SrMg$_3$HfN$_4$ in I4$_1$/a, #88, O incorporated on the N sublattice (O$_\text{N}$) by ML-r2SCAN with HSE06 band edges (remark: further charges may be stable) → (+/0) CTL below the CBM 0.32 eV
CaMg(CO$_3$)$_2$ in R-3, #148, La incorporated on the Ca sublattice (La$_\text{Ca}$) by ML-r2SCAN with HSE06 band edges (remark: further charges may be stable) → (+/0) CTL below the CBM 1.65 eV